Surrogate-model predictions for known or invented materials

compound & space group & theory & predicted gap at face [eV] \\
\hline
ordered MgSnAs1.5P0.5 (100) surface & #5 & ML-r2SCAN+rVV10 & 0.75 \\
CaLa2Te5Mo3Se5 (001) surface & #2 & ML-r2SCAN+rVV10 & 0.54 \\